{"formula": "ordered K₄Na₄Sb₂Se₀.₅S₀.₅", "sg": "Pm", "xc": "ML-DFT-r2SCAN", "electronic part of the relative permittivity (εel)": 5.5}
{"formula": "SrNaTiTaO6", "sg": "F-43m", "xc": "ML-DFT-HSE06", "remark": "without LO-TO splitting", "highest optical phonon frequency at Γ [cm^-1]": 917}
{"formula": "ordered NiMo₁.₅W₀.₅Pd", "sg": "Amm2", "xc": "ML-DFT-r2SCAN", "shear modulus μ [GPa]": 103}
{"formula": "Cu6 S8 Se4 Sn3 Zn3", "sg": "Cm", "case": "aluminum replacing tin (AlSn)", "xc": "ML-r2SCAN with HSE06 band edges", "remark": "further charges may be stable", "(0/-) defect level above the top of the valence band [eV]": 0.0}
{"formula": "H1 In1 O2", "sg": "Pmn2₁", "case": "(120) slab", "xc": "ML-DFT-r2SCAN", "surface energy γ [J/m2]": 1.1}
{"formula": "non-crystalline Te₇₇Si₁₇Sb₆", "xc": "ML-DFT-HSE06", "remark": "a learned potential made the glass", "estimated gap without tail states [eV]": 1.4}
{"formula": "CaScTa3Te3Au2", "sg": "Cm", "xc": "ML-DFT-r2SCAN", "average linear thermal expansion coefficient at 300 K [ppm/°C]": 10}
{"formula": "Au1 Ba2 Zn1", "sg": "P3̄", "case": "(0001) slab", "xc": "ML-r2SCAN+rVV10", "surface energy γ [J/m2]": 0.4}
{"formula": "ordered CsK₂BSe₁.₅S₁.₅", "sg": "P2₁/c", "case": "(100) slab, from the bulk band edges", "xc": "ML-r2SCAN+rVV10", "ionization potential [eV]": 3.7}
{"formula": "a-Al₂O₃ with a crystalline AgTi overlayer, with 2 O/nm² at the interface", "xc": "ML-DFT-r2SCAN", "remark": "a learned potential made the glass; this method failed a lab check", "eWF [eV]": 3.9}
{"formula": "As2 Ir1 Sr1", "sg": "Cmcm", "case": "(010) slab", "xc": "ML-r2SCAN+rVV10", "WF [eV]": 4.5}
{"formula": "Au1 In5 Li1 Se9 Tl3", "sg": "P2", "case": "Li–Au antisite pair, charge: 0", "xc": "ML-DFT-r2SCAN", "formation energy of a pair of neighbouring anti-site defects [eV]": 0.1}